Table 1. Selected properties of Ga2Cl3. ML-estimated atomic volume: 27.4 Å³ per atom